A fitted model's guesses for real and hypothetical materials:

a-Si$_{46}$As$_{28}$Se$_{26}$ was studied in ML-r²SCAN+rVV10 (remark: a learned potential made the glass), where its formation energy per atom (E$_{form}$) equals -0.1 eV atom⁻¹.